At the ML-r2SCAN level, the (001) surface of NaRb2OBr [P4/mmm] shows a γ$_{surf}$ of 0.23 J m-2.
According to ML-r2SCAN, Zn on AlGaN2(000-1) has a γ$_{int}$ of 1.44 J m-2.
According to an ML model of a dielectric-dependent hybrid+SOC, the BaSn$_{0.5}$Ti$_{0.5}$O$_3$/NaTa$_{0.5}$Nb$_{0.5}$O$_3$ heterojunction on a (001) SrTiO$_3$ substrate (remark: this method failed a lab check) has a valence band step from NaTa$_{0.5}$Nb$_{0.5}$O$_3$ to BaSn$_{0.5}$Ti$_{0.5}$O$_3$ of -0.06 eV.
According to ML-r2SCAN+rVV10, ML MoSi$_2$N$_4$/Nb(100) has an unrelaxed interfacial cleavage energy of 0.83 J m-2.